Crystal	Symmetry	System	Theory	Result
ScWSi4	Immm	-	ML-DFT-r2SCAN	square root of the mean-square Fermi velocity 5.46 ×10⁵ m/s
Mg3P2	P-3m1	In on P's site	ML-r2SCAN+rVV10, against HSE06's band edges	depth of the deepest CTL from the closest band edge 0.75 eV